formula, symmetry, case, method, result
As4Ba2InNa3Si, Immm, temperature: 300, ML-r2SCAN+rVV10, "average lattice thermal conductivity κ_L at 300 K without isotope scattering (Boltzmann transport equation, r2SCAN) 1.04 W/mK"
B2BeLi2O5, C2/c, temperature: 300, ML-r2SCAN, "average lattice thermal conductivity κ_L at 300 K without isotope scattering (Boltzmann transport equation, r2SCAN) 9.9 W/mK"
PbLa4SnS8, I-4, temperature: 300, ML-r2SCAN, "average lattice thermal conductivity κ_L at 300 K without isotope scattering (Boltzmann transport equation, r2SCAN) 0.77 W/mK"
Li12Mg5Zn4S15, Imm2, temperature: 300, ML-r2SCAN+D4, "average lattice thermal conductivity κ_L at 300 K without isotope scattering (Boltzmann transport equation, r2SCAN) 6.0 W/mK"
F9InO5W2Zn2, Ccce, at a temperature of 300 K, ML-r2SCAN+rVV10, isotope-pure lattice thermal conductivity (LTC) 2.22 W/mK
C10H9N3O2S2, P-1, at a temperature of 300 K, ML-r2SCAN+rVV10, isotope-pure lattice thermal conductivity (LTC) 1.58 W/mK
nickel chlorate (Ni(ClO3)2), P21/c, at a temperature of 300 K, ML-r2SCAN+U, isotope-pure lattice thermal conductivity (LTC) 2.50 W/mK
Tl2CaO2, R-3m, at 300 K, ML-r2SCAN, isotope-pure lattice thermal conductivity (LTC) 2.93 W/mK